Q: What does ML-r2SCAN+rVV10 give for P2S5 in C2/c (at 300 K)?
A: The median mean free path of heat-carrying phonons is 6.6 nm.

Task: estimate the ML-r2SCAN+rVV10 result for NaBr (100) grown on AlPO$_{4}$ (0001).
Answer: interface dipole barrier -1.91 eV

Q: What does ML-r2SCAN+rVV10 give for C$_{4}$H$_{6}$FO$_{6}$Tb in C2/m, monoclinic?
A: The cohesive energy is 5.17 eV per atom.

Task: estimate the ML-r2SCAN with spin–orbit coupling result for S$_{5}$Sr$_{6}$Te in C2/m, monoclinic.
Answer: valence-band spin-splitting constant 0.0000 eV Å

Q: What does ML-r2SCAN+rVV10 give for Au$_{4}$Cr$_{3}$Ta$_{2}$ in C2/m, monoclinic?
A: The solar absorptance at zero transmittance is 42.7 %.

Q: What does ML-r2SCAN shifted to the HSE06 gap give for FeNbS$_{3}$Tl in P2$_{1}$/m, monoclinic?
A: The lowest photon energy with direct absorption coefficient α$_{dir}$ ≥ 1 μm⁻¹ is 0.90 eV.

Task: estimate the ML-r2SCAN+rVV10 and r2SCAN result for CaAs2PbF14 in P-1.
Answer: mean LO phonon frequency ω$_{LO}$ 33.2 meV

Q: What does ML-r2SCAN and r2SCAN+rVV10 give for Sb$_{2}$S$_{5}$ (antimonic sulfide) in Fdd2, orthorhombic?
A: The highest polar LO phonon frequency is 448 cm-1.

Q: What does ML-r2SCAN meta-GGA give for O$_{4}$PuTl in P2$_{1}$/c, monoclinic?
A: The largest site-resolved magnetic moment is 1.21 μ_B.

Q: What does ML-r2SCAN meta-GGA give for YTi5Ga2 in P-3?
A: The real part of the dielectric function at 633 nm is 0.4.

Q: What does ML-r2SCAN meta-GGA give for Ni$_{6}$SiZn$_{2}$ in P$\bar{1}$, triclinic?
A: The single-crystal elastic constant C66 is 93.0 GPa.

Task: estimate the ML-r2SCAN meta-GGA result for Er2O2S in P-3m1.
Answer: total infrared intensity 3522 km/mol

Task: estimate the ML-r2SCAN+rVV10 result for Li2PbGeBr6 in R3.
Answer: hole effective mass in the ab plane 1.15 m_e

Q: What does ML-r2SCAN meta-GGA give for Au$_{3}$FeY$_{4}$ in Pmm2, orthorhombic?
A: The single-crystal elastic constant C13 is 63 GPa.

Q: What does ML-r2SCAN meta-GGA give for MgPt$_{3}$Zn$_{4}$ in Immm, orthorhombic?
A: The width of the hyperbolic frequency range is 0.000 eV.

Q: What does ML-r2SCAN+rVV10 shifted to the HSE06 gap give for Ca3Cd2Sn10Se15 in P21?
A: The refractive index n$_{c}$ at 589 nm is 4.56.